Estimated by a model fitted to DFT

ML-HSE06 run on cuprite Cu2O, nearest-neighbor pair of a K_i interstitial and a Fe interstitial (remark: shallow levels aren't counted) finished: E_C − ε(+2/+1) = 0.93 eV